AlZn13 [Fm-3c]
functional: ML-DFT-r2SCAN
Pugh ratio (K/G): 2.03

Ca2Pd2Sn3 [C2/m, monoclinic]
functional: ML-DFT-r2SCAN
Pugh ratio (K/G): 2.33